These calculated values have been blurred a little, so none is exact.

For a monoclinic tantalum diantimonide (20-1) contact on silicon carbide (110) [F-43m] (remark: this method failed a lab check: a barrier's change between two metals on one substrate), we find the approximate r²SCAN+rVV10 with HSE06 band edges p-type Schottky barrier height to be 1.7 eV.
For the E_bind (positive = bound) for neutral defects for the Cl–vacancy complex (Cl_S–V_W) in 2H-WS2 (P6_3/mmc, #194), the approximate HSE value is 2.98 eV.
We report the approximate r²SCAN change in the band offsets of In0.5Al0.5As relative to In0.5Ga0.5As for an interstitial chlorine atom at the interface of In0.5Al0.5As grown on (001)-oriented In0.5Ga0.5As (1.44×10¹⁴ atoms/cm²) as -0.04 eV.
For P_i migration in ordered crystalline InGaZnO4 (P2/m, #10, +5 charge state) (remark: In r2SCAN a form with the displaced host atom further from the guest, or the host further rearranged, lies up to 0.3 eV below the lowest compact form), the upper-bound estimate of the three-dimensional migration energy barrier expected from approximate r²SCAN is about 4.82 eV.
Here the per-defect segregation energy for a Σ7(123) grain boundary in W with F in hole 1 is given by approximate LDA (VASP, on a learned potential's structure) as -2.81 eV.
[approximate HSE06 + spin-orbit coupling] The conduction band offset (second layer relative to the first layer) for an Al0.25Ga0.75Sb/In0.0625Ga0.9375Sb heterostructure (substrate: GaSb(001)) is about -0.02 eV.
If you need the 3D migration barrier for Zr_i migration in cuprite Cu2O (Pn-3m, #224, +2 charge state) (remark: r2SCAN's barrier changed by -0.39 eV from the smaller supercell to the larger, so it may not be converged in the cell's size; In r2SCAN another form that isn't compact lies up to 0.2 eV below the one that the barrier counts from; The lowest form's or the saddle's largest moves, in the smaller cell and then in HSE06, add up to over 0.8 Å, so HSE06's value is less sure; At the highest saddle the closed shell isn't the lowest electronic state), approximate r²SCAN gives about 0.81 eV.
